According to ML-r2SCAN with HSE06 band edges, the diamond (100)–AuGa interface (remark: this method failed a lab check) has a Schottky barrier height for electrons of 4.65 eV.

According to ML-r2SCAN with HSE06 band edges, VNi2Ga on Si(111) (remark: this method failed a lab check) has a Schottky barrier height for electrons of 0.44 eV.

According to ML-r2SCAN with HSE06 band edges, the Ge (111)–MgAu interface (remark: this method failed a lab check) has a Schottky barrier height for electrons of 0.64 eV.

At the ML-r2SCAN with HSE06 band edges level, the Ge (111)–VNi<sub>2</sub>Ga interface (remark: this method failed a lab check) shows a Schottky barrier height for electrons of 0.51 eV.

According to ML-r2SCAN with HSE06 band edges, the AlGaAs<sub>2</sub> (001)–NbAu<sub>2</sub> interface (remark: this method failed a lab check) has a Schottky barrier height for electrons of 0.98 eV.

According to ML-r2SCAN with HSE06 band edges, the AlGaSb<sub>2</sub> (110)–NbNi<sub>3</sub> interface (remark: this method failed a lab check) has a Schottky barrier height for electrons of 0.40 eV.

At the ML-r2SCAN with HSE06 band edges level, V2Ga5 on H-terminated diamond(111) (remark: this method failed a lab check) shows a Schottky barrier height for electrons of 4.82 eV.

According to ML-r2SCAN with HSE06 band edges, the Si (100)–V<sub>3</sub>Sn interface, with interfacial Y (remark: this method failed a lab check) has a Schottky barrier height for electrons of 0.28 eV.